Formula; Symmetry; Case; Theory; Remark; Result
In₂O₂Te; I4/mmm, tetragonal; (105)-oriented surface; ML-r²SCAN; -; surface energy 0.52 J/m²
MnSn₇O₁₆; Immm, orthorhombic; -; ML-HSEsol; -; electronic permittivity 4.29
single-layer ZrSe₂ in contact with Pt₃Sn(111); -; -; ML-r2SCAN+rVV10 with HSE06 band edges; this method failed a lab check; electron barrier 0.33 eV
YCuZn11; C2/m; -; ML-r²SCAN; -; shear modulus 58 GPa